Predictions of a model fitted to DFT for real and hypothetical materials:

NiCoTe4 (space group C2/m), (131) surface by ML-DFT-r2SCAN => work function 4.86 eV
ErScCo (space group Pm) by ML-DFT-r2SCAN => G 22.0 GPa
Ca5Sn2Ga2 (space group Cmce) by ML-DFT-r2SCAN => estimated energy band gap 0.00 eV
LaAlSi2S6 (space group R3, #146) by ML-DFT-r2SCAN => effective mass of electrons 1.01 mₑ
BaPbSb (space group P2/m, #10) by ML-r²SCAN+rVV10 => incompressibility 33.1 GPa
Ge/Si0.8125Ge0.1875 interface, (001) orientation, at the in-plane lattice constant of Si0.3125Ge0.6875 by ML-HSE06+SOC (remark: this method failed a lab check) => conduction-band offset (second layer minus the first layer) -0.58 eV
K3Ca2ZnCuBr10 (space group Cmc21, #36) by ML-r²SCAN+rVV10 (remark: without LO-TO splitting) => highest optical phonon frequency at Γ 250 1/cm
Cs2TaNbSe6 (space group R-3, #148), neutral vacancy on the Se sublattice, Se-rich growth conditions by ML-DFT-r2SCAN => formation enthalpy 1.45 eV
a-(Y2O3)0.56(B2O3)0.31(Nb2O5)0.13 by ML-r²SCAN+rVV10 (remark: a learned potential made the glass) => Young's modulus of elasticity 98 GPa
Sn (space group Fd-3m, #227), dilute-limit S incorporation by ML-DFT-r2SCAN => ΔH_sol (elemental solute reference) 0.26 eV
SN (space group P63/mmc, #194) by ML-DFT-r2SCAN => orientation-averaged linear expansion coefficient α(300 K) 27.3 ×10⁻⁶ K⁻¹
ScSbS3 (space group R3m, #160), Mg-for-Sc substitution by ML-DFT-HSE06 (remark: further charges may be stable) => acceptor ionization energy (0/−) 0.03 eV
AlP/In0.5Al0.25Ga0.25As0.3125P0.6875 interface, (001) orientation, at the in-plane lattice constant of GaAs by ML-HSE06+SOC (remark: this method failed a lab check) => valence-band offset (first layer minus the second layer) -0.51 eV
In0.125Ga0.875As0.625Sb0.375/In0.3125Ga0.6875As on GaAs0.625Sb0.375(001) by ML-HSE06+SOC (remark: this method failed a lab check) => conduction-band offset (second layer minus the first layer) -0.27 eV
Mg4Si6N12S (space group I-43m, #217), vacancy on the S sublattice by ML-DD-RSH-CAM (remark: further charges may be stable) => acceptor ionization energy (0/−) 5.88 eV
a-La19Si21Sb18Se42 (at.%) by ML-r²SCAN with HSE06's shift (remark: a learned potential made the glass; this method failed a lab check) => estimated band gap energy by the Tauc method 1.45 eV
a-Ga23Ge49Si28 (at.%) by an ML model of a learned potential => mass per unit volume 4.53 g/cm3
Sc2PtTe(010) surface (space group Cmcm, #63) by ML-DFT-r2SCAN => work function 4.07 eV
orthorhombic carnegieite NaAlSiO4(111) surface by ML-DFT-r2SCAN => valence band maximum below the vacuum level 5.74 eV
Zr2Ga on Si(111), with segregated C by ML-r²SCAN with HSE06 band edges (remark: this method failed a lab check) => n-SBH 0.36 eV
BiGa3O6 (space group P-1, #2) by ML-DFT-HSE06 (remark: without LO-TO splitting) => highest optical phonon frequency at Γ 782 1/cm
RbHg2B12C4F29 (space group P-1) by ML-DFT-HSE06 => estimated energy band gap 4.31 eV
LiBe2BS4 (space group I-4, #82) by ML-r²SCAN+rVV10 (remark: without LO-TO splitting) => highest optical phonon frequency at Γ 691 1/cm
SrHf0.25Ti0.75O3/SrZr0.25Ti0.75O3 interface, (001) orientation, at the in-plane lattice constant of K0.5Na0.5NbO3 by an ML model of a dielectric-dependent hybrid+SOC (remark: this method failed a lab check) => valence-band offset (first layer minus the second layer) 0.03 eV
KHg2O2I (space group P6222, #180) by ML-DFT-r2SCAN => incompressibility 26.8 GPa
AgPS2 (space group C2/c, #15), neutral vacancy on the S sublattice, S-rich growth conditions by ML-r²SCAN+rVV10 => formation enthalpy 1.41 eV
Pmmn Cu3Sn(100) on P-4m2 HgCdTe2(001) [zincblende (100)] by ML-r²SCAN+rVV10 (remark: this method failed a lab check) => work of separation 0.63 J/m^2
Al2(GeN2)3 (space group C2/m) by ML-DFT-r2SCAN => effective mass (holes) 1.48 mₑ
Cs9BaVN22O6 (space group P213, #198) by ML-DFT-r2SCAN => effective mass (holes) 28.1 mₑ
GeO2 (space group Pbca), interstitial O by ML-r²SCAN with HSE06 band edges (remark: further charges may be stable) => (+/0) thermodynamic transition level above the valence band edge 1.44 eV
a-(BaO)0.488(La2O3)0.19(SiO2)0.321 by ML-r²SCAN+rVV10 (remark: a learned potential made the glass) => formation energy E_f -3.36 eV per atom
a-Ga26Ge51Te23 (at.%) by ML-r²SCAN+rVV10 (remark: a learned potential made the glass) => Young's modulus of elasticity 63 GPa